ML estimates for possibly hypothetical materials (not first-principles results).

formula; symmetry; system; theory; lattice thermal conductivity of a polycrystal with 100 nm grains [W m-1 K-1]
SrCdPF; P4/nmm; at 300 K; ML-r²SCAN; 2.55
BaMg3SbPO; I4mm; at 300 K; ML-r2SCAN+rVV10; 2.93
ZnMgTeS; P3m1, No. 156; for T = 300 K; ML-r²SCAN; 6.1
normal spinel Ga2MnO4; -; for T = 300 K; ML-r2SCAN+U; 8.1
SrAl2O4; Ama2, No. 40; for T = 300 K; ML-r²SCAN; 1.86
ZnSrGe2O6; C2/c, No. 15; for T = 300 K; ML-r²SCAN; 2.86
C17H15NO3; P-1; at 300 K; ML-r²SCAN; 1.71
AlIn2AsS3; Cm, No. 8; for T = 300 K; ML-r2SCAN+rVV10; 3.47
SnBe2SiAs4; I-4, No. 82; for T = 300 K; ML-r²SCAN; 11.1
AlGeTe; R-3m, No. 166; for T = 300 K; ML-r2SCAN+rVV10; 8.7
RhCaF5; C2/c, No. 15; for T = 300 K; ML-r²SCAN; 2.29
MnAsSbO6; Pbcn, No. 60; for T = 300 K; ML-r2SCAN+U; 6.0
Ca5O4S; Immm, No. 71; for T = 300 K; ML-r2SCAN+rVV10; 6.8
AuMnBiO6; Cc, No. 9; for T = 300 K; ML-r2SCAN+U; 4.4
Mo3WS8; C2, No. 5; for T = 300 K; ML-r2SCAN+rVV10; 24.5
HgPdF6; R-3; at 300 K; ML-r²SCAN; 1.57
InPd2Nb2Sb; I-42d, No. 122; for T = 300 K; ML-r²SCAN; 6.0
Mg2Sb2O7; Imma; at 300 K; ML-r²SCAN; 2.73
BaSb; P-62m; at 300 K; ML-r2SCAN+rVV10; 1.45
SnScCuSe3; Pnma, No. 62; for T = 300 K; ML-r2SCAN+rVV10; 0.79
CoRb2S2; R-3m, No. 166; for T = 300 K; ML-r²SCAN; 1.19
Cr4Al3Sc3B2O18; R3, No. 146; for T = 300 K; ML-r2SCAN+U; 7.6
CaSiAs2; I-42d, No. 122; for T = 300 K; ML-r²SCAN; 1.17
TlAs3O8; P21/m; at 300 K; ML-r²SCAN; 1.16